Q: What does ML-r²SCAN+rVV10 and r²SCAN give for Sr$_2$MnAs$_2$ (#36)?
A: The h⁺ polaron eff. mass is 1.2 m₀.

Task: estimate the ML-r²SCAN+rVV10 and r²SCAN result for YAs$_3$S$_6$ (#11).
Answer: h⁺ polaron eff. mass 1.4 m₀

Q: What does ML-r²SCAN+rVV10 and r²SCAN give for YLi3Te3 (R-3)?
A: The h⁺ polaron eff. mass is 0.7 m₀.

Task: estimate the ML-r²SCAN+rVV10 and r²SCAN result for CdSi$_7$P$_2$ (#119).
Answer: h⁺ polaron eff. mass 0.4 m₀

Q: What does ML-r²SCAN give for Na$_2$Ga$_2$SiS$_6$ (#3)?
A: The h⁺ polaron eff. mass is 3.1 m₀.

Q: What does ML-r²SCAN give for ordered GaSb$_{0.125}$As$_{0.4375}$P$_{0.4375}$ (#1)?
A: The h⁺ polaron eff. mass is 0.31 m₀.

Q: What does ML-r²SCAN give for ZnIn$_2$SiP$_4$ (#121)?
A: The h⁺ polaron eff. mass is 0.4 m₀.

Task: estimate the ML-r²SCAN result for Sc2OS2 (P21/c).
Answer: h⁺ polaron eff. mass 1.0 m₀

Q: What does ML-r²SCAN give for Mg9Sn3Sb6As4 (Fdd2)?
A: The h⁺ polaron eff. mass is 0.4 m₀.

Q: What does ML-r²SCAN give for In$_7$RhSiO$_8$ (#216)?
A: The h⁺ polaron eff. mass is 11 m₀.

Task: estimate the ML-r²SCAN result for AgC$_2$O$_3$N$_2$H$_3$ (#11).
Answer: h⁺ polaron eff. mass 6 m₀

Q: What does ML-r²SCAN+rVV10 and r²SCAN give for GaSe$_2$ (#12)?
A: The h⁺ polaron eff. mass is 0.9 m₀.